Machine-learning estimates, not calculations

At the ML-predicted DFT-HSE06 level, Sn on Ga's site next to interstitial F in β-Ga2O3 (space group C2/m) (remark: shallow levels aren't counted) shows a donor level (+/0) above Ev of 0.78 eV.